Surrogate-model predictions

film of ferroelectric orthorhombic hafnium oxide (110) on monoclinic scandium niobate (110) | ML-predicted r2SCAN+rVV10 | separation work 3.03 J/m²
film of tetragonal Zr3GeO8(101) on cubic copper(I) bromide (110) | ML-predicted r2SCAN+rVV10 | separation work 0.88 J/m²
R-3m KLaTe2(0001) on P-1 In4Sn3O12(001) | ML-predicted r2SCAN+rVV10 | separation work 0.67 J/m²
film of cubic Co2MnSi(111) on orthorhombic AuSn4(001) | ML-predicted r2SCAN+rVV10 | separation work 3.04 J/m²
film of monoclinic Co2Al9(001) on AlB2-type ThNi2(10-10) | ML-predicted r2SCAN+rVV10 | separation work 4.28 J/m²
film of CuAu-type NbIr(100) on tetragonal Zr3Te(110) | ML-predicted r2SCAN+rVV10 | separation work 5.81 J/m²
film of monoclinic CuNbO3(110) on orthorhombic barium zinc oxysulfide (110) | ML-predicted r2SCAN+rVV10 | separation work 1.77 J/m²
film of trigonal titanium ditelluride (0001) on tetragonal Nb3B2(110) | ML-predicted r2SCAN+rVV10 | separation work 1.96 J/m²
P-6m2 LiPd(10-10) on Pm-3m TbMg(110) | ML-predicted r2SCAN+rVV10 | separation work 2.92 J/m²
I4/mcm Ir3Si(110) on P4/nmm InBi(001) | ML-predicted r2SCAN+rVV10 | separation work 2.6 J/m²
P-4m2 Ga2AsP(001) [zincblende (100)] on P63/mmc WS2(0001) | ML-predicted r2SCAN+rVV10 | separation work 0.31 J/m²
film of monoclinic Ta2Te3(20-1) on tetragonal Zr2Ni(101) | ML-predicted r2SCAN+rVV10 | separation work 1.6 J/m²